Formula; Space group; System; Method; Remark; Result
BaF₂; Pnma, No. 62; Te_F center; ML-r²SCAN with HSE06 band edges; further charges may be stable; (1+/0) CTL above the VBM 3.4 eV
YTaF₈; P1̄, No. 2; (011̄) face; ML-r²SCAN+rVV10; -; γ_surf 0.4 J m-2
Cu/β-Ga₂O₃ (2̄01); -; -; ML-r²SCAN with HSE06 band edges; this method failed a lab check; Ec − EF at the interface 1.0 eV
Nb6Bi3Sb4S14; C222; (201) surface; ML-r²SCAN+rVV10; -; γ_surf 0.7 J m-2
Cmcm DyCl3(010) on C2/m As2Te3(100); -; -; ML-r²SCAN+rVV10 with HSE06 band edges; 4f levels left out; hole barrier from DyCl₃ into As₂Te₃ -3.5 eV
LaBi2O3N; P21/m; -; ML-HSE06; -; high-frequency relative permittivity 5.8
La3ZnSi3; Imm2; -; ML-r2SCAN; -; shear modulus μ 48 GPa
Ti₅Fe₂Ag; P6̄m2, No. 187; -; ML-r2SCAN; -; formation energy 0.0 eV atom⁻¹
AlH3; Fd-3m; -; ML-HSE06; -; predicted band gap 4.1 eV
Zr3Ni on amorphous Al2O3 with 7 O/nm² between them; -; -; ML-r2SCAN; "a learned potential made the glass; this method failed a lab check"; WF_eff 3.5 eV
TlBa₂ScO₅; Ima2, No. 46; -; ML-r2SCAN; -; effective mass of holes 1.1 m₀
amorphous Hf-Al-O-N (cation ratio Hf:Al = 92:8, N/(N+O) = 0.52); -; -; ML-r²SCAN with HSE06's shift; "a learned potential made the glass; this method failed a lab check"; predicted optical gap E_opt from Tauc extrapolation 3.2 eV
Ta3Pt on amorphous ZrO2; -; -; ML-r2SCAN; a learned potential made the glass; rigid work of separation 3.6 J m-2
amorphous silicon titanium oxide (Si₀.₈₂Ti₀.₁₈O₂); -; -; an ML model of a learned potential; -; mass density ρm 2.3 g/cm3
Zr2MnZn3; R-3m; -; ML-r2SCAN; -; formation energy -0.3 eV atom⁻¹
amorphous B-Si-Al-Y-O-N (cation ratio B:Si:Al:Y = 35:33:24:8, N/(N+O) = 0.47); -; -; ML-r²SCAN+rVV10; a learned potential made the glass; energy of formation from the elements -2.0 eV atom⁻¹